These calculated values have been blurred a little, so none is exact

HfO2 (Pca21), La occupying one Hf site paired with the Si-on-Hf substitution at nearest-neighbour distance / approximate HSE06 (remark: some electrons of La_Hf–Si_Hf(-3) may be the host's own) / pair binding energy for a Fermi level at the conduction band's bottom 0.1 eV
4H-SiC, complex formed by antisite Si on the C sublattice and a vanadium dopant on a Si site / approximate HSE06 / binding energy (positive if they attract) (Si_C(0) + vanadium_Si(-1) → Si_C–vanadium_Si(-1)) 0.68 eV